ML estimates for possibly hypothetical materials (not first-principles results).

| crystal | space group | system | method | remark | result |
|---|---|---|---|---|---|
| Nb2VSe6 | P-1 | - | ML-r²SCAN+rVV10 | - | G 21 GPa |
| SbAs3Se6 | P2_1/m | Sn_Sb, in the growth that favours it most | ML-r²SCAN+rVV10 with HSE06 band edges | further charges may be stable | energy of defect formation with the Fermi level at the gap centre 0.1 eV |
| GdMg3N3 | P6_3/mmc | at 300 K | ML-r2SCAN meta-GGA | - | lattice thermal conductivity κl in the absence of isotopic disorder 8 W/mK |
| Tb3PrNi4Sn2 | P-3m1 | Pr and Sn on each other's sites, charge: 0 | ML-r2SCAN meta-GGA | - | swap energy ΔE_swap for two nearby atoms 2.0 eV |
| amorphous Sb14Se11Ge14S46Te15 | - | - | ML-r²SCAN+D3 | a learned potential made the glass | estimated Eg excluding tail states 1.6 eV |
| C90Zn6N4 glass (2.846 g/cc) | - | - | ML-r²SCAN+rVV10 | a learned potential made the glass | energy of formation 0.6 eV per atom |
| single-layer indium monoselenide/graphite | - | - | ML-r²SCAN+rVV10 with HSE06 band edges | this method failed a lab check | electron Schottky barrier 0.4 eV |
| Sc3CrO6 | Ia-3 | - | ML-r²SCAN+U | - | estimated E_gap 3.0 eV |
| amorphous Sb28Si22S27Te23 | - | - | ML-r²SCAN+D3 | a learned potential made the glass | estimated Eg excluding tail states 1.5 eV |
| NiSbS | P213 | (100) surface | ML-RPBE | - | DFT-RPBE adsorption energy E_ads of N 1.9 eV |
| Im-3m K(111) on R3m InS(0001) | - | - | ML-r²SCAN+rVV10 with HSE06 band edges | this method failed a lab check | electron Schottky barrier 0.0 eV |
| HfScTi7GaPd5 | P-1 | - | ML-r2SCAN meta-GGA | - | estimated E_gap 0.0 eV |
| single-layer molybdenum disulfide/niobium diselenide | - | - | ML-r²SCAN+rVV10 | - | rigid work of separation 0.3 J/m2 |
| AsCr2O4 | Fd-3m | - | ML-r²SCAN+U, with HSE06's ε∞ | - | static dielectric constant κ 12 |
| zirconium/cadmium sulfide (0001) stack | - | - | ML-r2SCAN meta-GGA | - | interface energy -1.9 J/m2 |
| amorphous Al65Zr35 oxynitride with 50% N | - | - | ML-r²SCAN+rVV10 | a learned potential made the glass | energy of formation -2.4 eV per atom |